According to ML-DFT-r2SCAN, Sr₂Pt₂Al [No. 71] has a modulus of elasticity in shear of 32.4 GPa.